Estimates from a network trained on simulations.

BaAgZnO3 in P4/nmm / ML-GW (G0W0@HSE06) / predicted band gap Eg: 0.57 eV
Sr2VTcTeO9 in #2 / ML-HSE06 / predicted band gap Eg: 2.32 eV
HfTiO4 in #86 / ML-HSE06 / predicted band gap Eg: 4.77 eV
BaB5P2O9F5 in #4 / ML-HSE06 / predicted band gap Eg: 7.56 eV
Cs3Co2Br8 in #166 / ML-HSE06 / predicted band gap Eg: 0.00 eV
Na3NbO4 in #121 / ML-HSE06 / predicted band gap Eg: 5.64 eV
S2Mn3O8 in #31 / ML-HSE06 / predicted band gap Eg: 5.15 eV
PbTiO3 in #221 / ML-HSE06 / predicted band gap Eg: 2.75 eV
Ba2AuBi in Fm-3m / ML-HSE06 / predicted band gap Eg: 0.80 eV
MgZn3S4 in P-1 / ML-GW (G0W0@HSE06) / predicted band gap Eg: 4.36 eV
Co2Sc4CuAu in #123 / ML-HSE06 / predicted band gap Eg: 0.00 eV
Rb9Na3Al2Zn4Pb6 in #6 / ML-HSE06 / predicted band gap Eg: 0.58 eV
KNb13O33 in #47 / ML-HSE06 / predicted band gap Eg: 2.98 eV
K6Ni6SbO4(PO4)5 in #1 / ML-DD-r2SCANH with spin-orbit coupling / predicted band gap Eg: 6.24 eV
AcB3O6 in Ibam / ML-HSE06 / predicted band gap Eg: 6.79 eV
Fr2BaCdAt6 in P-3m1 / ML-HSE06 / predicted band gap Eg: 2.44 eV
PbUBr6 in Cc / ML-HSE06 / predicted band gap Eg: 2.85 eV
Mg4GeS6 in #9 / ML-GW (G0W0@r2SCAN) / predicted band gap Eg: 4.32 eV
LuV3Se6 in #182 / ML-HSE06 / predicted band gap Eg: 1.08 eV
CsZnAlF6 in #74 / ML-HSE06 / predicted band gap Eg: 7.43 eV
Cd3I4Br2 in #166 / ML-HSE06 / predicted band gap Eg: 3.04 eV
Cu2HgGeCl8 in #122 / ML-DD-r2SCANH with spin-orbit coupling / predicted band gap Eg: 3.09 eV
CaBe8Zn4Cu2O15 in #6 / ML-HSE06 / predicted band gap Eg: 3.18 eV
Sr3Ce2PuN6 in #12 / ML-HSE06 / predicted band gap Eg: 1.62 eV